These calculated values have been blurred a little, so none is exact

Formula  Symmetry  Case  Functional  Remark  Result
Al2O3  -  diffusing Ar interstitials, q = 0, corundum  approximate r2SCAN  The lowest form's or the saddle's largest moves, in the smaller cell and then in HSE06, add up to over 0.8 Å, so HSE06's value is less sure  energy barrier for diffusion (excluding formation) (within the (0 0 1) plane) 1.58 eV
4H-SiC  P63mc  complex of P on the Si site and an O atom at an interstitial site  approximate HSE06  -  defect-pair binding energy for P_Si(+1) + O_i(0) → P_Si–O_i(+1) 0.31 eV
monoclinic HfO2  -  W at a site normally held by Hf and the H_i defect side by side  approximate HSE06  some electrons of W_Hf–H_i(-2) may be the host's own; some electrons of W_Hf–H_i(-3) may be the host's own  location of ε(-2/-3) above the valence band edge 5.76 eV
wurtzite GaN  P63mc  Sn on Ga's site next to interstitial H  approximate HSE06  -  reaction energy gain for Sn_Ga(+1) + H_i(-1) → Sn_Ga–H_i(0) 0.96 eV
monoclinic ZrO2  -  diffusing Sb interstitials carrying total charge -1  approximate r2SCAN  -  long-range migration barrier (within the (1 0 0) plane) 1.4 eV
β-Si3N4  -  Al on Si's site next to Hf on Si's site  approximate HSE06  -  association energy for Al_Si(0) + Hf_Si(0) → Al_Si–Hf_Si(0) 0.26 eV
InGaZnO4  P2/m  Sn on Ga's site next to a vacancy of In, an ordered alloy  approximate HSE06  the host may rearrange around Sn_Ga–v_In(+1); Sn_Ga–v_In(-1) can rearrange into a lower defect; Sn_Ga–v_In can rearrange into a lower defect  +1/-1 charge-state transition energy above the VBM 1.34 eV
w-AlN  -  Li_Al substitutional defect immediately neighbouring the Hf_Al substitutional defect  approximate HSE06  -  binding energy (positive if they attract) (Hf_Al(+1) + Li_Al(0) → Hf_Al–Li_Al(+1)) 0.14 eV
α-quartz SiO2  P3221  Ga_Si-Mg_Si pair  approximate HSE06  the host may rearrange around Mg_Si(0)  binding energy for Ga_Si(0) + Mg_Si(0) → Ga_Si–Mg_Si(0) 2.59 eV
quartz-type GeO2  -  single Si atom replacing Ge adjacent to the O vacancy  approximate HSE06  -  binding energy (positive if they attract) (between neutral defects) -0.58 eV
zinc-blende GaAs  F-43m  nearest-neighbour configuration of Si substituting for Ga and a single As vacancy  approximate HSE06  Si_Ga–v_As can rearrange into a lower defect  +2/0 level relative to the VBM 0.27 eV